Properties predicted by machine learning for known or invented materials (not simulated directly)

ML-r2SCAN run on ZnTiN2(10-14) in R-3m finished: ionization potential = 4.56 eV
ML-HSE06 run on YMg2Cr3S8(0001) in R-3m, from the bulk band edges finished: ionization potential = 5.66 eV
ML-r²SCAN+U run on Ni2HfO4 in P1, at 300 K finished: isotopically pure lattice thermal conductivity = 6.8 W/(m K)
ML-r2SCAN run on TaB2 deposited on Si(110) finished: interface energy = 1.09 J/m²
ML-r2SCAN run on Sc4O3N2 in Cmcm, neutral nitrogen monovacancy, N-rich finished: formation energy = 3.56 eV
ML-r²SCAN+rVV10 with HSE06 band edges run on BaMg5Bi4 in P-3m1, K on Ba's site (remark: further charges may be stable) finished: transition level above valence band (0/-1) = 0.01 eV
an ML model of a dielectric-dependent hybrid + SOC run on junction between β-Ga2O3 and β-Y1.25Al0.75O3, (−201) orientation, at the in-plane lattice constant of β-Al1.5Ga0.5O3 (remark: this method failed a lab check) finished: electron barrier from the first layer into the second = 2.07 eV
ML-r2SCAN run on Nb2Pt3S8 in Pbam finished: electronic permittivity by r2SCAN = 11.8
ML-r2SCAN run on LaVO3 in Pnma finished: hole mass = 7.3 m_e
ML-r²SCAN+rVV10 run on Hg2InSe in C2/m finished: estimated band gap = 0.00 eV
ML-r²SCAN+rVV10 run on CaFe2AsP(001) in I4mm finished: work function = 1.91 eV
ML-r2SCAN run on Ba4CuN3 in P2_1/c finished: electronic permittivity = 8.3